W$_{0.57}$Al$_{0.43}$O$_{2.355}$ glass was studied in ML-r2SCAN+rVV10 (remark: a learned potential made the glass), where its E-modulus equals 51.2 GPa.